{"compound": "HfSi2N4", "space_group": "Pnma", "method": "ML-r2SCAN", "hole effective mass mp* [m0]": 1.2}
{"compound": "niobium vanadium barium carbide NbVBaC", "space_group": "P63mc", "method": "ML-r2SCAN", "bulk modulus B [GPa]": 73}